These calculated values have been blurred a little, so none is exact

Compound & Case & Method & Thermodynamic charge transition level (+1/0) from the valence band [eV] \\
\hline
monoclinic HfO2 & Ta substituting for Hf beside La substituting for Hf & approximate HSE06 & 0.19 \\